Machine-learning estimates, not calculations

[surrogate r2SCAN+rVV10] cubic PbTiO3 (110) grown on cubic ScF3 (100): work of separation = 1.42 J/m2
[surrogate r2SCAN+rVV10] cubic LaSn3 (100) grown on tetragonal FeNi (001): work of separation = 2.69 J/m2